Machine-learning estimates, not calculations

{"compound": "rhombohedral Sb2Te3(0001) with a trigonal Ho2O2Se(01-11) overlayer", "method": "ML-predicted r2SCAN+rVV10", "separation work [J/m^2]": 0.3}
{"compound": "hexagonal YCuO2(11-20) with a rhombohedral CsICl2(01-12) overlayer", "method": "ML-predicted r2SCAN+rVV10", "separation work [J/m^2]": 0.6}